Machine-learning estimates, not calculations

Compound & Space group & System & Functional & Remark & (+3/+2) level's depth below the conduction band minimum [eV] \\
\hline
monoclinic ZrO2 & P21/c & Ga on Zr's site next to interstitial Co & ML-hybrid DFT (HSE06) & shallow levels aren't counted & 5.01 \\